FeO$_9$V$_3$ (C2/c) | ML-r²SCAN (remark: without LO-TO splitting) | top optical phonon 1024 cm-1
Zr3Sn5SO17 (Pmma) | ML-r²SCAN | static permittivity 22.8
Mg3Be4Te7 (C2) | ML-HSE | electronic permittivity 6.05
Ca10LaHfTe3N3 (C2) | ML-r²SCAN | estimated band gap 0.00 eV
YLiZnS3 (Cmcm) | ML-r²SCAN | bulk modulus 41.8 GPa
Th(SO4)2 (P21/c) | ML-r2SCAN+rVV10 | mean electron mass 20.4 m_e
La$_2$O$_3$ (Ia-3) | ML-r²SCAN | mean linear thermal expansion at 300 K 7.5 ppm/K
Ag$_4$CoHgS$_2$Se$_2$ (I4/mmm), at 300 K | ML-r2SCAN+rVV10 | isotopically pure lattice thermal conductivity 0.49 W/(m K)
Ga (010) on top of orthorhombic perovskite-type LaScO$_3$ (010) | ML-r2SCAN+rVV10 (remark: this method failed a lab check) | work of separation 1.34 J/m²
Ba(OH)Br (Pnma), Br vacancy | ML-r2SCAN with HSE06 band edges (remark: further charges may be stable) | transition level above valence band (+1/0) 4.63 eV
As$_2$PH$_9$C$_5$O$_{10}$ (P2$_1$) | ML-r2SCAN+rVV10 | mean electron mass 7.3 m_e
ClCsF$_{11}$Mn$_3$RbW (P6$_3$/mmc) | ML-r2SCAN+U | hole mass 17.8 m_e